ML-DFT-PBEsol gives the (101) facet of SrNiRhSn2 intermetallic (#129) a WF of 3.10 eV. ML-DFT-r2SCAN predicts that SrSn3F12 (P21) has an estimated band gap Eg of 4.09 eV. ML-r2SCAN with hybrid band edges predicts that a-Hf2Sc2O7 in contact with 4H-SiC (remark: a learned potential made the glass; this method failed a lab check) has a conduction-edge offset (Hf2Sc2O7 relative to 4H-SiC) of 0.73 eV. ML-DFT-HSE06 predicts that the lanthanum magnesium vanadium oxide La24MgV7O48 (#8) has an estimated band gap Eg of 1.88 eV. ML-GW (G0W0@r2SCAN) gives C6H5FN2O4 (#7) an estimated band gap Eg of 5.99 eV. ML-DFT-r2SCAN predicts that La5O4F7 (#5) has a CBM effective mass of 6.5 m_e. ML-r2SCAN+rVV10 gives the rubidium actinium bismuth selenide Rb2AcBiSe4 (#10) a CBM effective mass of 0.34 m_e. ML-RPBE predicts that the (010) facet of vanadium niobium boride VNbB3 (#63) has an E_ads(N) from RPBE of -1.94 eV. ML-r2SCAN+rVV10 predicts that the (100) facet of potassium cadmium indium arsenide KCdInAs2 (#62) has a valence band maximum below the vacuum level of 3.31 eV. ML-DFT-r2SCAN gives the calcium manganese cadmium oxide CaMnCdO4 (#40) a formation enthalpy of -2.18 eV atom⁻¹. ML-r2SCAN+rVV10 gives Sc3GeTe2(150) surface (#71) a WF of 3.55 eV. ML-r2SCAN+rVV10 gives AgCdInSe3 (Cc) an effective hole mass of 0.71 m_e. ML-r2SCAN+rVV10 predicts that P-62m CaP(10-10) on Fd-3m Ge(110), fit 2 (remark: this method failed a lab check) has a work of separation of 1.65 J/m². ML-r2SCAN+rVV10 with HSE06 band edges gives Pnma Ru2Si(001) on Fd-3m Cd2GeO4(111) (remark: this method failed a lab check) an electron barrier height of -0.52 eV. ML-r2SCAN+rVV10 predicts that the barium selenide Ba2Se2 (#1) (remark: without LO-TO splitting) has a highest Γ-point phonon frequency of 134 cm-1. ML-r2SCAN+D3 predicts that amorphous Se0.75S0.14As0.11 (remark: a learned potential made the glass) has an energy of formation of 0.06 eV atom⁻¹. ML-DFT-r2SCAN gives amorphous hafnium zirconium bismuth oxynitride (Zr/(Hf+Zr+Bi) = 0.32, Bi/(Hf+Zr+Bi) = 0.22, N/(N+O) = 0.33) (remark: a learned potential made the glass) a static k value of 26.3. ML-r2SCAN with hybrid band edges gives a-Lu0.9La0.1O1.5 in contact with GaN (remark: a learned potential made the glass; this method failed a lab check) a conduction-edge offset (Lu0.9La0.1O1.5 relative to GaN) of 1.37 eV. ML-r2SCAN+rVV10 with HSE06 band edges predicts that a ZrSiTe contact to 1L-GaS (remark: this method failed a lab check) has an electron barrier height of 1.33 eV. ML-DFT-r2SCAN predicts that a VAu2/AlSb(001) Schottky junction has an interface energy per unit area of 0.36 J/m². ML-DD-RSH-CAM predicts that Ga on Zr's site in ZrOS (P213) (remark: further charges may be stable) has a (0/-) charge transition level above the VBM of 0.73 eV. ML-DFT-HSE06 predicts that a vacant N site in AlGe2N3 (#31) (remark: further charges may be stable) has a (+/0) charge transition level above the VBM of 1.89 eV. ML-DFT-r2SCAN gives amorphous Si62Al29Ti9 oxynitride with 12% N (remark: a learned potential made the glass) an energy of formation of -2.71 eV atom⁻¹. ML-HSE06+SOC gives the Al0.875In0.125P/Ga0.4375Al0.5625As heterojunction grown on AlAs(001) (remark: this method failed a lab check) a conduction band lineup (Al0.5625Ga0.4375As measured from In0.125Al0.875P) of 0.55 eV. ML-r2SCAN+rVV10 gives the rubidium gold selenide RbAu3Se2 (#164) (at 300 kelvin) a lattice thermal conductivity without isotope scattering of 0.44 W/(m K). ML-DFT-r2SCAN predicts that SrSc2Ni3 intermetallic (#123) has a bulk modulus of 76 GPa. ML-DFT-HSE06 predicts that Ca8As2S5 (#12) has an estimated band gap Eg of 1.41 eV. ML-DFT-PBEsol predicts that La8In (I4/mmm) has an electrical resistivity at 300 K of 117 μΩ·cm. ML-r2SCAN+rVV10 gives CuPd(110)/TaN-terminated ε-Fe2N-type Ta2N(11−21) (remark: this method failed a lab check) a work of separation of 3.90 J/m². ML-r2SCAN with HSE06 band edges gives a Be atom occupying a Ga lattice site in ordered GaSb0.125As0.875 (#216) (in the growth limit that most favours this defect) (remark: further charges may be stable) a defect formation energy E^f for a mid-gap Fermi level of 0.11 eV. ML-DFT-r2SCAN predicts that Ti2W3 (R-3m) has an estimated band gap Eg of 0.00 eV. ML-DFT-r2SCAN predicts that Ca3Y5Ga4Ag6 intermetallic (#123) has a formation enthalpy of -0.42 eV atom⁻¹.